Estimates from a network trained on simulations for known or invented materials

| crystal | method | remark | electron barrier from the first layer into the second [eV] |
|---|---|---|---|
| Zn0.4375Cd0.5625Se/AlAs on InP(001) | ML-HSE06+SOC | this method failed a lab check | 0.56 |
| InAs/Al0.1875Ga0.8125As0.4375Sb0.5625 on GaSb(001) | ML-HSE06+SOC | this method failed a lab check | 0.65 |
| In0.5625Ga0.4375As/In0.6875Ga0.3125As0.6875Sb0.3125 on ZnTe(110) | ML-HSE06+SOC | this method failed a lab check | 0.23 |
| In0.9375Ga0.0625P/In0.25Al0.75As0.5625Sb0.4375 on InAs0.75P0.25(001) | ML-HSE06+SOC | this method failed a lab check | 0.74 |